Calculated results with some random noise added

compound	case	theory	association energy for Nb_W(-1) + v_W(-1) → Nb_W–v_W(-2) [eV]
bulk 2H-WS2	Nb_W-V_W pair	approximate HSE06	-0.37